Estimates, from a fitted model

compound | ML-estimated atomic volume Ω [Å³ per atom]
CrH17S3Br2N4: 11.61
Ba3In3Ag8Ru2F31: 14.94
lithium ytterbium antimonide (LiYbSb): 24.7
CdO9P3Rb: 14.82
O12Pb6Sb2Se: 16.25
intermetallic YbLa5: 38.6
Li3AlB8O15: 9.35
CaBi1.4Sb0.6C2O8: 12.98
H9NNbO5Si3Te (P2_1/c): 12.74
Bi2Br15Cs3I9P3: 38.1
Sr8Sb4H2O: 28.9
barium lithium chromium nitride (Ba4LiCr2N7): 17.11
LaP3H6O9: 11.61
CaRuF6 (P-1): 14.75
CaMnSb0.12Bi1.88: 28.1
Ca2C(OCl)2: 18.03
Cl6H8N2Re: 14.31
Cl3CsH4MgO2 (Pcca): 17.53
CsH5O4S: 13.10
Cs3F3H8O3W: 15.27
rubidium gadolinium palladium oxide (RbGdPdO3): 15.89
RbZnLuS3: 24.8
manganese gold silicide (MnAuSi): 15.90
Rb2BaSn8Pt2N8: 20.2
Ba2Tl4Bi2Te3O8: 22.6
H7N3O4SeSi: 10.10
Ba2P0.8N0.2Cl: 33.7
As2Cl9Rb3: 29.3
TiAsI: 26.0
SbRh6: 14.68
AsCuO7Se2: 13.49
thallium bismuth fluoride (TlBi2F12): 15.49